At the ML-r²SCAN+rVV10 with HSE06 band edges level, a β-YSF(10-10)/orthorhombic PbZrO$_{3}$(001) stack shows a valence band discontinuity ΔE$_{v}$ (positive if higher in YSF) of 0.07 eV.
At the ML-r²SCAN+rVV10 with HSE06 band edges level, F-43m BP(100) on Pa-3 RuSe2(100) shows a valence band discontinuity ΔE$_{v}$ (positive if higher in BP) of 0.65 eV.
According to ML-r²SCAN+rVV10 with HSE06 band edges, Fm-3m LiF(100) on I-42d MgSiAs2(100), fit 2 has a valence band discontinuity ΔE$_{v}$ (positive if higher in LiF) of -5.59 eV.
According to ML-r²SCAN+rVV10 with HSE06 band edges, a monoclinic As$_{2}$Te$_{3}$(001)/tetragonal Si$_{3}$Ge(110) [diamond structure (100)] stack, fit 2 has a valence band discontinuity ΔE$_{v}$ (positive if higher in As$_{2}$Te$_{3}$) of 0.10 eV.
According to ML-r²SCAN+rVV10 with HSE06 band edges, a tetragonal PrOI(001)/monoclinic HfSe$_{3}$(001) stack (remark: 4f levels left out) has a valence band discontinuity ΔE$_{v}$ (positive if higher in PrOI) of -1.13 eV.
At the ML-r²SCAN+rVV10 with HSE06 band edges level, an α-ThSiO$_{4}$(100)/cubic BeS(110) stack shows a valence band discontinuity ΔE$_{v}$ (positive if higher in ThSiO$_{4}$) of -2.46 eV.
At the ML-r²SCAN+rVV10 with HSE06 band edges level, a rhombohedral Ga$_{2}$O$_{3}$(0001)/tetragonal ZnP$_{2}$(001) stack shows a valence band discontinuity ΔE$_{v}$ (positive if higher in Ga$_{2}$O$_{3}$) of -2.52 eV.
At the ML-r²SCAN+rVV10 with HSE06 band edges level, a tetragonal Zn$_{3}$P$_{2}$(100)/tetragonal InGaAs$_{2}$(001) [zincblende (100)] stack shows a valence band discontinuity ΔE$_{v}$ (positive if higher in Zn$_{3}$P$_{2}$) of 0.00 eV.
At the ML-r²SCAN+rVV10 with HSE06 band edges level, a rock-salt MgO(100)/cubic MgSe$_{2}$(100) stack shows a valence band discontinuity ΔE$_{v}$ (positive if higher in MgO) of -0.50 eV.
At the ML-r²SCAN+rVV10 with HSE06 band edges level, a cubic ZnS(110)/perovskite GdGaO$_{3}$(100) stack (remark: 4f levels left out) shows a valence band discontinuity ΔE$_{v}$ (positive if higher in ZnS) of 2.27 eV.
At the ML-r²SCAN+rVV10 with HSE06 band edges level, R-3m BaTiF6(01-12) on P63/mmc BN(0001) shows a valence band discontinuity ΔE$_{v}$ (positive if higher in BaTiF$_{6}$) of -3.92 eV.
According to ML-r²SCAN+rVV10 with HSE06 band edges, I41/amd ZrSiO4(100) on Fm-3m MgS(100), fit 2 has a valence band discontinuity ΔE$_{v}$ (positive if higher in ZrSiO$_{4}$) of -2.93 eV.